# A fitted model's guesses for known or invented materials (not simulated directly)

Ge3Sb6Te75Se16 glass
functional: an ML model of a learned potential
specific mass: 5.61 g/cm³

KTa0.25Nb0.75O3/Sr0.5Pb0.5TiO3 on SrTiO3(001)
functional: an ML model of a dielectric-dependent hybrid + SOC
remark: this method failed a lab check
conduction band lineup (Sr0.5Pb0.5TiO3 measured from KTa0.25Nb0.75O3): 0.60 eV

rhombohedral In4MgS2 in R-3m, (01-15) face
functional: ML-r2SCAN+D4
surface energy γ: 0.39 J m-2

hexagonal Nd2RuSi3 in P6/mmm
functional: ML-DFT (r2SCAN)
room-temperature resistivity: 54 uOhm cm

triclinic LaScBiO5 in P1
functional: ML-rev-vdW-DF2
estimated band gap: 0.46 eV

AuBr homobilayer
functional: ML-r2SCAN+rVV10
remark: this method failed a lab check
work of separation: 0.255 J m-2

cubic iridium in Im-3m, single aluminum impurity atom
functional: ML-DFT (r2SCAN)
solution energy relative to the elemental solute: -1.78 eV

tetragonal Hf2Cu5Pb2Sb in P4/mbm
functional: ML-DFT (r2SCAN)
formation energy: -0.07 eV atom⁻¹

orthorhombic ZnAlSbTe in Pmm2, Co incorporated on the Zn sublattice
functional: ML-hybrid DFT (HSE06)
remark: further charges may be stable
E(-/0) - E_VBM: 1.00 eV

PtNb on amorphous HfO2
functional: ML-DFT (r2SCAN)
remark: a learned potential made the glass
rigid work of separation: 2.97 J m-2

orthorhombic Al2VO5 in Pna2_1
functional: ML-r2SCAN+U
electron effective mass: 5.4 m0

(Y2O3)0.342(Al2O3)0.325(SiO2)0.183(ZrO2)0.15 glass
functional: ML-r2SCAN with HSE06's shift
remark: a learned potential made the glass; this method failed a lab check
estimated Tauc gap energy ET: 5.72 eV